Estimates for ideal, clean interfaces

We ran ML-estimated r2SCAN+rVV10 on RbLaO2(0001)/CaH2(100) and found that its separation work is 0.26 J/m2.
We ran ML-estimated r2SCAN+rVV10 on WN(10-10)/CdTe(100) (remark: this method failed a lab check: work of separation) and found that its separation work is 0.42 J/m2.
When ThSiO4(110)/PbSe(100) is calculated with ML-estimated r2SCAN+rVV10, the separation work is 0.59 J/m2.
When YbIn(111)/LuIr2(111) is calculated with ML-estimated r2SCAN+rVV10, the separation work is 3.35 J/m2.
When TiSb2(101)/AgAlSe2(110) is calculated with ML-estimated r2SCAN+rVV10 (remark: this method failed a lab check: work of separation), the separation work is 0.97 J/m2.
We ran ML-estimated r2SCAN+rVV10 on KErS2(0001)/LaNbO4(22-1) and found that its separation work is 0.32 J/m2.
We ran ML-estimated r2SCAN+rVV10 on CoSn2(101)/Sr3P2O8(01-15) (remark: this method failed a lab check: work of separation) and found that its separation work is 0.58 J/m2.
When In(101)/CaCd2P2(10-11) is calculated with ML-estimated r2SCAN+rVV10 (remark: this method failed a lab check: work of separation), the separation work is 0.74 J/m2.
When the CuZn(110)/orthorhombic perovskite-structured LaInO3(010) interface is calculated with ML-estimated r2SCAN+rVV10 (remark: this method failed a lab check: a work of adhesion's change between two substrates), the ideal work of separation (W_sep) is 2 J/m2.
When Ni3S2(01-12)/Fe(110) is calculated with ML-estimated r2SCAN+rVV10, the separation work is 3.28 J/m2.
We ran ML-estimated r2SCAN+rVV10 on V3Sb(111)/WC(10-10) and found that its separation work is 4.48 J/m2.
When FeNi3(110)/V2AlC(0001) is calculated with ML-estimated r2SCAN+rVV10, the separation work is 5.39 J/m2.
We ran ML-estimated r2SCAN+rVV10 on Pnma PdGe(011) on Fm-3m ScSb(100) and found that its separation work is 1.16 J/m2.
We ran ML-estimated r2SCAN+rVV10 on the Tl(0001)/CrB-structured VB(101) interface (remark: this method has passed no lab check, and failed one on pairs that react) and found that its ideal work of separation (W_sep) is 1.74 J/m2.
When Cmcm Hf3AlN(001) on P63/mmc Re(10-11) is calculated with ML-estimated r2SCAN+rVV10, the separation work is 4.52 J/m2.
When Na(110)/Sb(0001) is calculated with ML-estimated r2SCAN+rVV10, the separation work is 0.69 J/m2.